Surrogate-model predictions

4H-silicon carbide, vacancy–nickel defect pair (V_C–Ni_i)
functional: ML-estimated HSE06 hybrid DFT
binding energy for (V_C-Ni_i)^{0} formed from V_C^{0} + Ni_i^{0} (isolated defects minus complex): 2.18 eV

baddeleyite-type hafnium oxide, manganese–strontium defect pair (Mn_Hf–Sr_Hf)
functional: ML-HSE06 hybrid DFT
binding energy for (Mn_Hf-Sr_Hf)^{-} formed from Mn_Hf^{0} + Sr_Hf^{-} (isolated defects minus complex): 1.1 eV

wurtzite ZnO (space group P63mc), Be on Zn's site next to In on Zn's site
functional: ML-estimated HSE06 hybrid DFT
binding energy for Fermi level at the conduction band minimum (isolated defects minus complex): 0.09 eV